Estimates for ideal, clean interfaces

R-3m PtCoO2(0001) on Pbca ZnAs(001)
functional: surrogate r2SCAN+rVV10
remark: this method failed a lab check: work of separation
work of separation: 3.63 J/m^2